crystal, symmetry, functional, estimated bandgap energy [eV]
zirconium germanide (ZrGe₆₄), "P4̄3m, cubic", ML-r2SCAN+rVV10, 0.16